# Approximate values from a learned model for real and hypothetical materials (not simulated directly)

AgHg2GaS4 in I-42m, La on Hg's site
functional: ML-DD-RSH-CAM
remark: further charges may be stable
charge-state transition level (0/+1) referenced to the VBM: 1.52 eV

cubic RuAl(110) on orthorhombic YF3(010)
functional: ML-r²SCAN+rVV10 with HSE06 band edges
remark: this method failed a lab check
barrier height ΦBn: 3.67 eV